Learned estimates of DFT results for materials that may not exist (not simulated directly)

ML-r2SCAN run on Mg4Zn3Ga (space group R-3m) finished: Drude plasma energy ħΩ_p = 8.64 eV
ML-r2SCAN run on Hf2ZrCo3P6 (space group P63/mmc) finished: Drude plasma energy ħΩ_p = 3.14 eV
ML-r2SCAN run on Ba2Pt3CuGa4 (space group P-4m2) finished: Drude plasma energy ħΩ_p = 4.26 eV
ML-r2SCAN run on Al1 Ir3 La2 (space group Pnnm) finished: Drude plasma energy ħΩ_p = 2.71 eV
ML-r2SCAN run on CaMgZnIn (space group F-43m) finished: Drude plasma energy ħΩ_p = 6.35 eV
ML-r2SCAN run on ZrTi2Ni (space group Cm) finished: Drude plasma energy ħΩ_p = 2.41 eV
ML-r2SCAN run on Mg1 Sn2 Y2 (space group Immm) finished: Drude plasma energy ħΩ_p = 3.09 eV
ML-r2SCAN run on Ba2 In1 Pd4 Pt1 Sr2 (space group Amm2) finished: Drude plasma energy ħΩ_p = 2.80 eV
ML-r2SCAN run on Y2Cu3Ga5 (space group Ibam) finished: Drude plasma energy ħΩ_p = 4.75 eV
ML-r2SCAN run on Au5Al3 (space group P4/mmm) finished: Drude plasma energy ħΩ_p = 6.87 eV
ML-r2SCAN run on Ge4 Hf3 Rh4 (space group Immm) finished: Drude plasma energy ħΩ_p = 3.10 eV
ML-r2SCAN run on C1 Fe1 Y1 (space group P2_1/c) finished: Drude plasma energy ħΩ_p = 1.29 eV
ML-r2SCAN run on Ba1 Ca7 Ge4 Pt4 (space group Immm) finished: Drude plasma energy ħΩ_p = 2.37 eV
ML-r2SCAN run on Y3InTi (space group Pm-3m) finished: Drude plasma energy ħΩ_p = 1.95 eV
ML-r2SCAN run on Au1 Ca2 Ga2 P3 (space group P6_3/mmc) finished: Drude plasma energy ħΩ_p = 1.00 eV
ML-r2SCAN run on O7 Sc5 (space group C2/m) finished: r2SCAN plasma frequency = 2.35 eV